Machine-learning estimates, not calculations

Task: estimate the estimated r2SCAN+rVV10 result for CrI3(0001) with a Ta(110) overlayer (remark: this method failed a lab check: work of separation).
Answer: work of separation 1.3 J/m²